Estimates, from a fitted model

# ML-estimated band gap [eV]; ML-estimated average atomic volume [Å³]; ML-estimated total thermal conductivity [W/(m K)]
Ba<sub>1.764</sub>H<sub>2.529</sub>I<sub>0.8</sub>Br<sub>0.2</sub> 3.05 23.8 1.57
AsIrO<sub>3</sub> [Pnma, No. 62] 1.93 11.97 10.1
LuN<sub>0.8</sub>As<sub>0.2</sub> 1.14 15.50 4.83
CdCs<sub>4</sub>I<sub>6</sub> 4.22 48.4 0.368
Li<sub>4.6</sub>Fe<sub>0.4</sub>TeO<sub>6</sub> 3.04 9.21 2.88
LaTeBr 1.93 31.6 0.99
BiOBr<sub>0.1</sub>I<sub>0.9</sub> 1.71 24.2 0.89
AlPrS3 2.73 20.7 1.40
Ag2H12C3O3Br2N6 3.92 11.45 0.75
Br<sub>9</sub>Cs<sub>3</sub>Mn<sub>2</sub> 2.52 33.8 0.54
KYTe2 [R-3m] 2.46 35.0 2.23
Cd<sub>0.7</sub>Zn<sub>0.3</sub>S 2.68 23.4 5.6
Bi<sub>1.3</sub>Sb<sub>0.7</sub>Pd<sub>3</sub>PtO<sub>8</sub> 1.08 12.67 3.68
CsTeHO3 4.11 18.68 0.85
BaNd2ZnSe5 [I4/mcm] 2.01 26.2 0.80
Hg<sub>5</sub>Se<sub>2</sub>Br<sub>2</sub>Cl<sub>4</sub> 2.60 28.3 0.283
InBSe3 1.98 23.3 1.52
Te<sub>3</sub>PPb 0.79 31.5 0.78
Zn0.7P0.3Ga0.2S0.8 2.55 20.1 3.49
Ce<sub>5</sub>P<sub>2</sub>S<sub>9</sub>Cl<sub>3</sub> 2.42 23.9 1.13
V<sub>0.4</sub>Pr<sub>1.6</sub>O<sub>3</sub> 1.75 14.71 2.36
BeAs 0.96 14.75 12.6
PdBaSb<sub>2</sub>O<sub>6</sub> 1.88 14.24 2.60
Te<sub>0.96</sub>S<sub>0.04</sub> 0.41 33.6 1.40
Zn0.9Cd0.1In2SnAs4 0.48 26.6 6.1
Sc<sub>6</sub>ZnMg<sub>3</sub>Se<sub>14</sub>Ag<sub>2</sub> 1.71 23.7 1.63
Nb<sub>4</sub>SiNi<sub>3</sub>O<sub>15</sub> 3.02 11.04 2.21
Mo<sub>2</sub>LiNbSe<sub>7</sub> 0.76 20.5 2.10
Y<sub>3</sub>WF<sub>3</sub>Se<sub>0.5</sub>O<sub>5.5</sub> 3.01 13.19 1.87
CuGaTeS [I-42d, No. 122] 1.80 22.6 3.56
AlInAg<sub>2</sub>Te<sub>4</sub> 1.53 31.1 0.97
GeO<sub>0.15</sub>S<sub>0.85</sub> 1.66 21.1 1.30